Surrogate-model predictions

ML-estimated r2SCAN+rVV10 gives Pm-3m TiIr3 (100) on top of P2_1/c NdS2 (010) (remark: this method failed a lab check: work of separation) a work of separation W_sep of 2.48 J/m².
ML-estimated r2SCAN+rVV10 gives P6/mmm ZrB2 (11-20) on top of Cmcm ScSi (010) a work of separation W_sep of 2.95 J/m².
ML-estimated r2SCAN+rVV10 predicts that I-42d CuInTe2 (110) on top of Pnma BaCeO3 (001) has a work of separation W_sep of 1.04 J/m².
ML-estimated r2SCAN+rVV10 gives Pm-3m TiTc (100) on top of I4/m Nb5Se4 (110) a work of separation W_sep of 2.56 J/m².
ML-estimated r2SCAN+rVV10 predicts that C2/m NbAs2 (001) on top of P2_1/m MoTe2 (001) has a work of separation W_sep of 1.3 J/m².
ML-estimated r2SCAN+rVV10 predicts that Pnma NdGaO3 (001) on top of I4/m Ga2Te5 (101) has a work of separation W_sep of 0.97 J/m².
ML-estimated r2SCAN+rVV10 predicts that P6_3/mmc Zr (0001) on top of Fd-3m C (111) (remark: this method failed a lab check: work of separation) has a work of separation W_sep of 5.76 J/m².
ML-estimated r2SCAN+rVV10 gives P21/c As2Se3(010) on Pm-3m SrZrO3(110) a work of separation W_sep of 0.56 J/m².
ML-estimated r2SCAN+rVV10 gives Pm-3m TmTl (100) on top of Fm-3m HfN (100) a work of separation W_sep of 2.24 J/m².
ML-estimated r2SCAN+rVV10 gives Fm-3m La (100) on top of P4/nmm WO3 (001) (remark: this method failed a lab check: work of separation) a work of separation W_sep of 4.19 J/m².
ML-estimated r2SCAN+rVV10 gives Immm Nb3B4 (001) on top of I4/mmm Pt2Si (100) a work of separation W_sep of 3.98 J/m².
ML-estimated r2SCAN+rVV10 predicts that P6_3/mmc NiAs (10-10) on top of Pnna GeAsSe (001) (remark: this method failed a lab check: work of separation) has a work of separation W_sep of 0.29 J/m².
ML-estimated r2SCAN+rVV10 gives Fm-3m Ag (110) on top of Fm-3m Pd (100) a work of separation W_sep of 3.14 J/m².
ML-estimated r2SCAN+rVV10 gives I4/mmm La2BiO2 (103) on top of Im-3m Nb (110) a work of separation W_sep of 2.1 J/m².
ML-estimated r2SCAN+rVV10 predicts that P21/m HfTe3(001) on Pmn21 WTe2(001) has a work of separation W_sep of 0.3 J/m².
ML-estimated r2SCAN+rVV10 gives Pmmn CuTe (001) on top of Fd-3m ZrW2 (110) a work of separation W_sep of 2.42 J/m².